* a-Si20.5La9.7Y5.7O64.1: ML-r2SCAN meta-GGA (remark: a learned potential made the glass) zero-frequency dielectric constant 11.3